At the ML-DFT (r2SCAN) level, CdTh2O5 [Pbcn] (T/K = 300) shows a median speed (heat carriers) of 2.24 km/s.
At the ML-r²SCAN+rVV10 level, Zn2Ge2As3P [C2] (T/K = 300) shows a median speed (heat carriers) of 2.70 km/s.